Machine-learning estimates, not calculations

Compound, Symmetry, Case, Method, Remark, Result
HfZrO4, Pc, "Na on Hf's site next to interstitial O, an ordered alloy", estimated hybrid DFT (HSE06), shallow levels aren't counted, transition level below conduction band (-1/-3) 3.67 eV
In2O3, Ia-3, "Mo migration by the interstitial mechanism, bixbyite, charge +4", ML-estimated DFT (r2SCAN), -, migration barrier 1.8 eV
monoclinic HfO2, P21/c, Be on Hf's site next to Nb on Hf's site, ML-estimated hybrid DFT (HSE06), -, binding energy (positive if they attract) (Fermi level at mid-gap) 0.78 eV
diamond-cubic Ge, Fd-3m, oxygen at an interstitial site complexed with lithium at an interstitial site, ML-predicted hybrid DFT (HSE06), -, binding energy (positive if they attract) (between neutral defects) 0.38 eV
rhombohedral perovskite AlLaO3, -, silicon substituting for aluminum complexed with sodium substituting for lanthanum, ML-predicted hybrid DFT (HSE06), shallow levels aren't counted, transition level above valence band (0/-1) 0.39 eV
O2Zr, P21/c, "ruthenium diffusing interstitially, monoclinic, q = +3", ML-DFT (r2SCAN), -, migration barrier 3.21 eV
alpha-quartz GeO2, P3121, Te on O's site next to Y on Ge's site, ML-predicted hybrid DFT (HSE06), -, binding energy (positive if they attract) (Te_O(0) + Y_Ge(-1) → Te_O–Y_Ge(-1)) 0.57 eV
O3Sc2, Ia-3, "copper diffusing interstitially, bixbyite, q = +2", estimated DFT (r2SCAN), -, migration barrier 1.15 eV
diamond cubic Si, Fd-3m, iron at an interstitial site complexed with substitutional tellurium, estimated hybrid DFT (HSE06), -, binding energy (positive if they attract) (Te_Si(+1) + Fe_i(0) → Te_Si–Fe_i(+1)) 0.31 eV
CaF2, Fm-3m, N on F's site next to Sc on Ca's site, ML-predicted hybrid DFT (HSE06), -, binding energy (positive if they attract) (between neutral defects) 5.7 eV
OSn, P4/nmm, "antimony diffusing interstitially, tetragonal, q = +1", estimated DFT (r2SCAN), -, migration barrier 0.84 eV
C-type O3Y2, -, beryllium at an interstitial site complexed with niobium substituting for yttrium, ML-estimated hybrid DFT (HSE06), -, binding energy (positive if they attract) (Nb_Y(0) + Be_i(-1) → Nb_Y–Be_i(-1)) 0.6 eV